Machine-learning estimates for possibly hypothetical materials.

Compound; Symmetry; Functional; Lowest plasmon energy [eV]
Ga2ZnAu2; Pmmn, No. 59; ML-r²SCAN; 12
Nd2Ni7Sn4; Pnma; ML-r²SCAN; 14